Surrogate-model predictions for possibly hypothetical materials (not calculations)

ML-DFT-r2SCAN predicts that ZrMg$_5$Rh$_2$ (space group Immm) has a Poisson ratio of 0.324.